Sr$_{3}$CdB$_{8}$S$_{16}$ (P2)
functional: ML-GW (G0W0 from r2SCAN)
predicted E$_{g}$: 3.92 eV

Sr$_{2}$HfO$_{4}$ (I4/mmm), aluminum incorporated on the hafnium sublattice
functional: an ML model of the study of a defect (r2SCAN, against HSE06's band edges, with one trapped carrier's self-interaction removed)
remark: further charges may be stable
mid-gap defect formation energy in the most favourable chemical-potential limit: -0.21 eV

KCuZnTiS4 (Ama2), Br on S's site
functional: an ML model of the study of a defect (r2SCAN, against HSE06's band edges, with one trapped carrier's self-interaction removed)
remark: further charges may be stable
mid-gap defect formation energy in the most favourable chemical-potential limit: 1.10 eV

Dy3ReO7 (C2221), (011) surface
functional: ML-DFT (r2SCAN)
remark: 4f levels left out
ionisation energy: 4.22 eV

La$_{3}$W in contact with Al$_{2}$O$_{3}$
functional: ML-DFT (r2SCAN)
remark: a learned potential made the glass
work of separation with slabs frozen at the interface geometry: 2.90 J m-2

NiGa$_{2}$S$_{4}$ (P-3m1)
functional: ML-r2SCAN+rVV10 and PBEsol+U
static dielectric constant ε$_{0}$: 9.5

trigonal HfTe$_{2}$(0001) with a cubic Ni$_{3}$Ge(111) overlayer
functional: ML-r2SCAN+rVV10
remark: this method failed a lab check
interfacial work of separation: 0.92 J m-2

V$_{2}$MoFe (Fm-3m)
functional: ML-DFT (r2SCAN)
bulk resistivity at room temperature: 13.4 μΩ-cm

AgVN$_{2}$ (I-42d)
functional: ML-HSEsol
predicted E$_{g}$: 1.51 eV

ZrS$_{3}$ (Cmcm), phosphorus incorporated on the sulfur sublattice
functional: ML-r2SCAN+rVV10 with HSE06 band edges
remark: further charges may be stable
(0/-1) acceptor level above the valence band: 1.16 eV

Fe3Mn2C3 (I-42m), (102) surface
functional: ML-DFT (r2SCAN)
specific surface energy: 1.83 J m-2

Cs$_{2}$SnPb (P4$_{2}$/m), (0 0 1) face
functional: ML-DFT (r2SCAN)
ionisation energy: 2.13 eV

OBe$_{13}$ (Fm-3c), (1 0 0) face
functional: ML-DFT (r2SCAN)
electron work function: 4.72 eV

tin indium gallium oxide glass (Sn$_{0.55}$In$_{0.24}$Ga$_{0.21}$O$_{1.775}$)
functional: ML-DFT (r2SCAN)
remark: a learned potential made the glass
DC dielectric constant: 14.5

Pb$_{3}$WS$_{6}$ (P2$_{1}$/c)
functional: ML-r2SCAN+rVV10
conduction-band effective mass: 1.00 m_0

TaGeAsO6 (P42nm), (110) surface, from the bulk band edges
functional: ML-DFT (r2SCAN)
ionisation energy: 7.19 eV